ML-r2SCAN+rVV10 gives amorphous HfO₂–B₂O₃ (72.6 mol% HfO₂, 27.4 mol% B₂O₃) (remark: a learned potential made the glass) a Young's modulus (Y) of 110 GPa.

ML-r2SCAN+rVV10 gives amorphous Ni45Na44Hf11 oxide (remark: a learned potential made the glass) a Young's modulus (Y) of 65 GPa.

ML-r2SCAN+rVV10 gives amorphous Ge₀.₉₅Ca₀.₀₅O₀.₅₅N₀.₉₃ (remark: a learned potential made the glass) a Young's modulus (Y) of 111 GPa.

ML-r²SCAN gives amorphous Ca₇₇Ta₁₉Y₄ (at.%) (remark: a learned potential made the glass; the modulus is about 15% above a fully relaxed glass's) a Young's modulus (Y) of 20.7 GPa.

ML-r2SCAN+rVV10 predicts that amorphous As35P14S51 (remark: a learned potential made the glass) has a Young's modulus (Y) of 16.0 GPa.

ML-r2SCAN+rVV10 gives amorphous Ge₀.₄₅Hf₀.₂₁Li₀.₁₈Al₀.₁₆O₀.₇₉N₀.₅₇ (remark: a learned potential made the glass) a Young's modulus (Y) of 122 GPa.

ML-r2SCAN+rVV10 gives amorphous Si46Mg27P27 oxide (remark: a learned potential made the glass) a Young's modulus (Y) of 67 GPa.

ML-r2SCAN+rVV10 predicts that amorphous Sb10Se72Te18 (remark: a learned potential made the glass) has a Young's modulus (Y) of 15.4 GPa.

ML-r2SCAN+rVV10 predicts that amorphous S₇₅Zr₂₅ (density 2.161 g/cm³) (remark: a learned potential made the glass) has a Young's modulus (Y) of 43.0 GPa.

ML-r2SCAN+rVV10 predicts that amorphous B₂O₃–La₂O₃–K₂O (60 mol% B₂O₃, 30 mol% La₂O₃, 10 mol% K₂O) (remark: a learned potential made the glass) has a Young's modulus (Y) of 56 GPa.

ML-r2SCAN+rVV10 predicts that amorphous Ti₇₇In₅Sb₁₈ (at.%) (remark: a learned potential made the glass) has a Young's modulus (Y) of 100 GPa.

ML-r2SCAN+rVV10 predicts that amorphous Sn35Ga23In22Zn20 oxide (remark: a learned potential made the glass) has a Young's modulus (Y) of 116 GPa.